Predictions of a model fitted to DFT for real and hypothetical materials (not calculations)

With ML-DFT (r2SCAN), we obtain for a dilute V solute in Cr in Im-3m a ΔH$_{sol}$ (elemental solute reference) of 0.2 eV.

With ML-DFT (r2SCAN), we obtain for Y6PdZn in I4/mmm a plasma frequency of 2.2 eV.

With ML-r²SCAN+rVV10, we obtain for a-Hf$_{0.64}$Nb$_{0.36}$O$_x$ (remark: a learned potential made the glass) a density of 7.5 g/cm3.

Calculations on PtTe2 on Ge(001) with ML-DFT (r2SCAN) yield an interface energy per unit area of 0.6 J/m².

With ML-r²SCAN with HSE06's shift, we obtain for a-Hf$_{0.99}$Y$_{0.01}$O$_x$ (remark: a learned potential made the glass; this method failed a lab check) a predicted Tauc optical gap of 5.4 eV.

With ML-DFT-PBEsol, we obtain for ZrMn8Al7Co21 in Cm a predicted energy gap of 0.0 eV.

Calculations on a-Se$_{0.69}$Ga$_{0.21}$Si$_{0.1}$ with ML-r²SCAN with HSE06's shift (remark: a learned potential made the glass; this method failed a lab check) yield a predicted Tauc optical gap of 1.7 eV.

Calculations on tetragonal AuI$_4$Na$_3$NpSe$_{12}$Sr$_3$ in No. 125 with ML-r²SCAN+rVV10 yield an isotopically pure average lattice thermal conductivity at 300 K (r2SCAN, BTE) of 0.5 W m⁻¹ K⁻¹.

With ML-DFT (r2SCAN), we obtain for rhombohedral HoKO$_2$ in No. 166 (evaluated at temperature T = 300 K) a κ$_{lat}$ without phonon-isotope scattering of 9 W m⁻¹ K⁻¹.

With ML-r²SCAN with HSE06's shift, we obtain for amorphous zinc boron oxynitride (Zn$_{0.54}$B$_{0.46}$O$_{0.641}$N$_{0.393}$) (remark: a learned potential made the glass; this method failed a lab check) a predicted Tauc optical gap of 3.5 eV.

With ML-hybrid DFT (HSE06), we obtain for monoclinic C$_{13}$H$_8$Cu$_2$N$_3$O$_4$ in No. 4 a predicted energy gap of 3.2 eV.

Calculations on AlZn on amorphous Al2O3 with ML-DFT (r2SCAN) (remark: a learned potential made the glass; this method failed a lab check) yield a Φ$_m$,eff of 3.7 eV.

With ML-r²SCAN+rVV10, we obtain for Mo(110) deposited on TiAl-ended antiperovskite-structured Ti$_3$AlC(001) (remark: this method failed a lab check) an ideal work of separation (W$_{sep}$) of 3.9 J/m².

With ML-DFT (r2SCAN), we obtain for tetragonal As$_5$Nb$_4$Rh$_5$ in No. 82 a predicted energy gap of 1.0 eV.

Calculations on triclinic Pd$_2$Pt$_4$Sn$_7$Ti in No. 2 with ML-DFT (r2SCAN) yield a G of 44 GPa.

Calculations on monoclinic At$_2$BrOTa (20$\bar{1}$) in No. 8 with ML-r²SCAN+rVV10 yield a surface formation energy of 0.2 J/m².

Calculations on Ta(110) on C-ended MoC(0001) (tungsten carbide structure) with ML-r²SCAN+rVV10 (remark: this method failed a lab check) yield an ideal work of separation (W$_{sep}$) of 6.6 J/m².

Calculations on BAs(110) with a V$_3$Pt overlayer with ML-r²SCAN with HSE06 band edges (remark: this method failed a lab check) yield an electron barrier height of 1.4 eV.

Calculations on a-Si$_{0.83}$La$_{0.17}$O$_x$ with ML-DFT (r2SCAN) (remark: a learned potential made the glass) yield an E$_{form}$ of -3.0 eV atom⁻¹.

With ML-DFT (r2SCAN), we obtain for tetragonal Cs$_3$F$_8$Po (101) in No. 121 a surface formation energy of 0.2 J/m².

Calculations on MnPtF6 in R-3 with ML-r²SCAN+U and HSE06 yield an electronic contribution to the dielectric constant of 2.9.

Calculations on Pnma BaCu2Se2(100) on P-3m1 ZrS2(0001) with ML-r²SCAN+rVV10 with HSE06 band edges yield a VBM of BaCu$_2$Se$_2$ relative to ZrS$_2$ of 1.0 eV.

Calculations on an interstitial H atom (H$_{\mathrm{i}}$) in triclinic GeK$_2$Se$_3$ in No. 2 (at the chemical potential limit most favorable to the defect) with ML-r²SCAN+rVV10 with HSE06 band edges (remark: further charges may be stable) yield a defect formation energy at mid-gap of 1.5 eV.

Calculations on Y4SbTe4Rh in P3 with ML-PBEsol + SOC yield a room-temperature resistivity of 98 uOhm cm.